Neural-network predictions for materials that may not exist (not calculations).

Task: estimate the ML-r2SCAN+U+rVV10 result for MoKRb2Cl6 (space group Fm-3m).
Answer: mean electron effective mass 1.21 m_e

Q: What does ML-r2SCAN+U give for double perovskite UNiSr2O6?
A: The mean electron effective mass is 27.4 m_e.

Q: What does ML-r2SCAN+rVV10 give for Tm(NO3)2(OH)2·2H2O (space group C2/c)?
A: The mean electron effective mass is 11.9 m_e.

Q: What does ML-r2SCAN+rVV10 give for (C4H10O2N)Br·H2O (space group P1)?
A: The mean electron effective mass is 2.10 m_e.

Task: estimate the ML-DFT-r2SCAN result for BiKO2 (space group R-3m).
Answer: mean electron effective mass 0.43 m_e

Q: What does ML-DFT-r2SCAN give for Cs3Nd13Bi6Sb2O33 (space group Cc)?
A: The mean electron effective mass is 1.73 m_e.

Q: What does ML-DFT-r2SCAN give for CaCdSc4O8 (space group R3m)?
A: The mean electron effective mass is 0.60 m_e.

Task: estimate the ML-r2SCAN+rVV10 result for C2H2F5N3S (space group P21/c).
Answer: mean electron effective mass 7.6 m_e

Q: What does ML-DFT-r2SCAN give for Ti2Pt2InSb (space group I-42d)?
A: The mean electron effective mass is 1.22 m_e.

Task: estimate the ML-DFT-r2SCAN result for RbTc3NiRhF18 (space group P-1).
Answer: mean electron effective mass 16.1 m_e

Task: estimate the ML-r2SCAN+U+rVV10 result for Mg2MoO4 (space group Fd-3m).
Answer: mean electron effective mass 6.5 m_e

Task: estimate the ML-DFT-r2SCAN result for KF·4H2O (space group P21/c).
Answer: mean electron effective mass 0.55 m_e